Surrogate-model predictions

α-quartz SiO₂, vacancy–C defect pair (v(Si)–C(O)) by estimated HSE06 hybrid DFT (remark: shallow levels aren't counted) -> (2−/3−) CTL above the VBM 6.82 eV